MgTiN2 (space group I-42d); ML-r2SCAN + SOC; r2SCAN band gap with spin-orbit coupling 2.5 eV
C22H24Ta2Te18 (space group P-1); ML-r2SCAN + SOC; r2SCAN band gap with spin-orbit coupling 0.4 eV
orthorhombic Rb2CuCl3 (space group Pnma); ML-r2SCAN + SOC; r2SCAN band gap with spin-orbit coupling 2.6 eV
La2H4S (space group R-3m); ML-r2SCAN + SOC; r2SCAN band gap with spin-orbit coupling 2.4 eV
triclinic Sr2Mg3As2O2 (space group P-1); ML-r2SCAN + SOC; r2SCAN band gap with spin-orbit coupling 2.0 eV
monoclinic NaInP2S7 (space group C2); ML-r2SCAN + SOC; r2SCAN band gap with spin-orbit coupling 2.4 eV
Ba4BiPTe2 (space group P2/m); ML-r2SCAN + SOC; r2SCAN band gap with spin-orbit coupling 0.8 eV
tetragonal Gd16O23 (space group P4/mmm); ML-r2SCAN + SOC; r2SCAN band gap with spin-orbit coupling 0.5 eV
tetragonal Fr2Cs6MnH20Ir3 (space group I4mm); ML-r2SCAN + SOC; r2SCAN band gap with spin-orbit coupling 0.9 eV
monoclinic Ca4SnO5 (space group C2/m); ML-r2SCAN + SOC; r2SCAN band gap with spin-orbit coupling 2.4 eV
monoclinic C6H14N8O4S2 (space group C2/c); ML-r2SCAN + SOC; r2SCAN band gap with spin-orbit coupling 3.4 eV
rhombohedral RbLi2BiI6 (space group R-3); ML-r2SCAN + SOC; r2SCAN band gap with spin-orbit coupling 2.2 eV
triclinic KRb6Sc5Br9F13 (space group P-1); ML-r2SCAN + SOC; r2SCAN band gap with spin-orbit coupling 4.3 eV
K2ZrCdO4 (space group P2/m); ML-r2SCAN + SOC; r2SCAN band gap with spin-orbit coupling 3.1 eV
monoclinic CeAcP2I (space group P21/m); ML-r2SCAN + SOC; r2SCAN band gap with spin-orbit coupling 0.8 eV
Ge8As6Se2S21 (space group P-1); ML-r2SCAN + SOC; r2SCAN band gap with spin-orbit coupling 1.5 eV
monoclinic Sr9H12O3S (space group P21); ML-r2SCAN + SOC; r2SCAN band gap with spin-orbit coupling 3.6 eV
tetragonal Ga4SnSb2S (space group I-42m); ML-r2SCAN + SOC; r2SCAN band gap with spin-orbit coupling 0.2 eV
orthorhombic ordered BaSe0.5S0.5 (space group Pmmn); ML-r2SCAN + SOC; r2SCAN band gap with spin-orbit coupling 2.3 eV
monoclinic C11H12GaO5P (space group P21); ML-r2SCAN + SOC; r2SCAN band gap with spin-orbit coupling 4.1 eV
Cs3Cd2GeBr9 (space group P-3m1); ML-r2SCAN + SOC; r2SCAN band gap with spin-orbit coupling 1.2 eV
monoclinic BaSr2HgS4 (space group P2/m); ML-r2SCAN + SOC; r2SCAN band gap with spin-orbit coupling 1.8 eV
tetragonal Ca2Mg3As2O2 (space group I4/mmm); ML-r2SCAN + SOC; r2SCAN band gap with spin-orbit coupling 1.6 eV
monoclinic KAgSF6 (space group P21); ML-r2SCAN + SOC; r2SCAN band gap with spin-orbit coupling 3.6 eV
tetragonal Cs3SbO4 (space group I-42m); ML-r2SCAN + SOC; r2SCAN band gap with spin-orbit coupling 3.3 eV
monoclinic Rb2Tl2PtO6 (space group C2/m); ML-r2SCAN + SOC; r2SCAN band gap with spin-orbit coupling 1.5 eV
LiTlZnTe2 (space group C2/m); ML-r2SCAN + SOC; r2SCAN band gap with spin-orbit coupling 1.3 eV
Sr3BiO3I3 (space group Pnma); ML-r2SCAN + SOC; r2SCAN band gap with spin-orbit coupling 3.6 eV
monoclinic NaGd(BrO3)4 (space group Cc); ML-r2SCAN + SOC; r2SCAN band gap with spin-orbit coupling 4.2 eV
orthorhombic Sn3O2(TeO3) (space group Cmc21); ML-r2SCAN + SOC; r2SCAN band gap with spin-orbit coupling 1.4 eV
rhombohedral Rb2Zn(SiO3)2 (space group R-3m); ML-r2SCAN + SOC; r2SCAN band gap with spin-orbit coupling 4.6 eV
trigonal ZnNAsO6 (space group P-31c); ML-r2SCAN + SOC; r2SCAN band gap with spin-orbit coupling 2.7 eV